crystal  functional  remark  result
In$_{0.8125}$Al$_{0.1875}$As/InP grown on InAs(001)  ML-HSE06 + spin-orbit coupling  this method failed a lab check  valence-band offset (In$_{0.8125}$Al$_{0.1875}$As minus InP) 0.19 eV
AlAs$_{0.6875}$Sb$_{0.3125}$/ZnSe grown on GaAs(001)  ML-HSE06 + spin-orbit coupling  this method failed a lab check  valence-band offset (AlAs$_{0.6875}$Sb$_{0.3125}$ minus ZnSe) 1.12 eV
Al0.5625Ga0.4375N/In0.0625Al0.375Ga0.5625N on AlN(0001)  ML-HSE06 + spin-orbit coupling  this method failed a lab check  valence-band offset (Al$_{0.5625}$Ga$_{0.4375}$N minus In$_{0.0625}$Al$_{0.375}$Ga$_{0.5625}$N) -0.34 eV
Al$_{0.875}$Ga$_{0.125}$As$_{0.3125}$P$_{0.6875}$/AlAs$_{0.125}$P$_{0.875}$ grown on Al$_{0.3125}$Ga$_{0.6875}$P(001)  ML-HSE06 + spin-orbit coupling  this method failed a lab check  valence-band offset (Al$_{0.875}$Ga$_{0.125}$As$_{0.3125}$P$_{0.6875}$ minus AlAs$_{0.125}$P$_{0.875}$) 0.24 eV
MgS$_{0.4375}$Te$_{0.5625}$/MgS$_{0.25}$Se$_{0.4375}$Te$_{0.3125}$ grown on GaSb(001)  ML-HSE06 + spin-orbit coupling  this method failed a lab check  valence-band offset (MgS$_{0.4375}$Te$_{0.5625}$ minus MgS$_{0.25}$Se$_{0.4375}$Te$_{0.3125}$) 0.21 eV
Al$_{0.25}$Ga$_{0.75}$As$_{0.6875}$P$_{0.3125}$/In$_{0.3125}$Al$_{0.6875}$P grown on GaAs(001)  ML-HSE06 + spin-orbit coupling  this method failed a lab check  valence-band offset (Al$_{0.25}$Ga$_{0.75}$As$_{0.6875}$P$_{0.3125}$ minus In$_{0.3125}$Al$_{0.6875}$P) 0.58 eV
In0.0625Al0.9375As0.0625P0.9375/Al0.25Ga0.75P on Al0.8125Ga0.1875P(001)  ML-HSE06 + spin-orbit coupling  this method failed a lab check  valence-band offset (In$_{0.0625}$Al$_{0.9375}$As$_{0.0625}$P$_{0.9375}$ minus Al$_{0.25}$Ga$_{0.75}$P) -0.32 eV
InSb/In$_{0.4375}$Al$_{0.5625}$As$_{0.5}$Sb$_{0.5}$ grown on InAs(110)  ML-HSE06 + spin-orbit coupling  this method failed a lab check  valence-band offset (InSb minus In$_{0.4375}$Al$_{0.5625}$As$_{0.5}$Sb$_{0.5}$) 0.89 eV
In$_{0.9375}$Ga$_{0.0625}$As/Al$_{0.9375}$Ga$_{0.0625}$Sb grown on AlSb(110)  ML-HSE06 + spin-orbit coupling  this method failed a lab check  valence-band offset (In$_{0.9375}$Ga$_{0.0625}$As minus Al$_{0.9375}$Ga$_{0.0625}$Sb) -0.14 eV
In$_{0.25}$Al$_{0.5625}$Ga$_{0.1875}$As/Ge grown on Ge(110)  ML-HSE06 + spin-orbit coupling  this method failed a lab check  valence-band offset (In$_{0.25}$Al$_{0.5625}$Ga$_{0.1875}$As minus Ge) -0.80 eV
Si$_{0.84375}$Ge$_{0.15625}$/Si$_{0.15625}$Ge$_{0.84375}$ grown on GaAs(110)  ML-HSE06 + spin-orbit coupling  this method failed a lab check  valence-band offset (Si$_{0.84375}$Ge$_{0.15625}$ minus Si$_{0.15625}$Ge$_{0.84375}$) -0.40 eV
In0.5Al0.5As0.5625Sb0.4375/Al0.4375Ga0.5625Sb on InAs(001)  ML-HSE06 + spin-orbit coupling  this method failed a lab check  valence-band offset (In$_{0.5}$Al$_{0.5}$As$_{0.5625}$Sb$_{0.4375}$ minus Al$_{0.4375}$Ga$_{0.5625}$Sb) -0.36 eV
GaAs0.375Sb0.625/In0.375Al0.3125Ga0.3125As on InP(001)  ML-HSE06 + spin-orbit coupling  this method failed a lab check  valence-band offset (GaAs$_{0.375}$Sb$_{0.625}$ minus In$_{0.375}$Al$_{0.3125}$Ga$_{0.3125}$As) 0.65 eV
CdSe0.125Te0.875/CdTe on InSb(001)  ML-HSE06 + spin-orbit coupling  this method failed a lab check  valence-band offset (CdSe$_{0.125}$Te$_{0.875}$ minus CdTe) -0.02 eV
Si/Si$_{0.78125}$Ge$_{0.21875}$ grown on Si$_{0.5625}$Ge$_{0.4375}$(110)  ML-HSE06 + spin-orbit coupling  this method failed a lab check  valence-band offset (Si minus Si$_{0.78125}$Ge$_{0.21875}$) -0.11 eV
GaAs$_{0.375}$Sb$_{0.625}$/Al$_{0.1875}$Ga$_{0.8125}$Sb grown on AlAs$_{0.25}$Sb$_{0.75}$(001)  ML-HSE06 + spin-orbit coupling  this method failed a lab check  valence-band offset (GaAs$_{0.375}$Sb$_{0.625}$ minus Al$_{0.1875}$Ga$_{0.8125}$Sb) -0.08 eV
GaAs$_{0.5}$Sb$_{0.5}$/In$_{0.3125}$Al$_{0.25}$Ga$_{0.4375}$As$_{0.25}$P$_{0.75}$ grown on GaAs(110)  ML-HSE06 + spin-orbit coupling  this method failed a lab check  valence-band offset (GaAs$_{0.5}$Sb$_{0.5}$ minus In$_{0.3125}$Al$_{0.25}$Ga$_{0.4375}$As$_{0.25}$P$_{0.75}$) 1.11 eV
ZnS0.5625Se0.125Te0.3125/Al0.25Ga0.75As on InP(001)  ML-HSE06 + spin-orbit coupling  this method failed a lab check  valence-band offset (ZnS$_{0.5625}$Se$_{0.125}$Te$_{0.3125}$ minus Al$_{0.25}$Ga$_{0.75}$As) -0.47 eV
In0.4375Ga0.5625As/Al0.625Ga0.375As on In0.125Ga0.875As(001)  ML-HSE06 + spin-orbit coupling  this method failed a lab check  valence-band offset (In$_{0.4375}$Ga$_{0.5625}$As minus Al$_{0.625}$Ga$_{0.375}$As) 0.44 eV
AlN/In0.0625Al0.5Ga0.4375N on GaN(10−10)  ML-HSE06 + spin-orbit coupling  this method failed a lab check  valence-band offset (AlN minus In$_{0.0625}$Al$_{0.5}$Ga$_{0.4375}$N) -0.36 eV
Al0.9375Ga0.0625As/Cd0.5625Mg0.4375S on Ge(110)  ML-HSE06 + spin-orbit coupling  this method failed a lab check  valence-band offset (Al$_{0.9375}$Ga$_{0.0625}$As minus Cd$_{0.5625}$Mg$_{0.4375}$S) 1.54 eV
AlP/In$_{0.4375}$Al$_{0.3125}$Ga$_{0.25}$P grown on GaAs(001)  ML-HSE06 + spin-orbit coupling  this method failed a lab check  valence-band offset (AlP minus In$_{0.4375}$Al$_{0.3125}$Ga$_{0.25}$P) -0.24 eV
InAs/In$_{0.125}$Al$_{0.875}$As$_{0.375}$Sb$_{0.625}$ grown on In$_{0.625}$Al$_{0.375}$As(001)  ML-HSE06 + spin-orbit coupling  this method failed a lab check  valence-band offset (InAs minus In$_{0.125}$Al$_{0.875}$As$_{0.375}$Sb$_{0.625}$) -0.07 eV
In$_{0.5}$Al$_{0.5}$P/Si$_{0.28125}$Ge$_{0.59375}$Sn$_{0.125}$ grown on Si(001)  ML-HSE06 + spin-orbit coupling  this method failed a lab check  valence-band offset (In$_{0.5}$Al$_{0.5}$P minus Si$_{0.28125}$Ge$_{0.59375}$Sn$_{0.125}$) -1.33 eV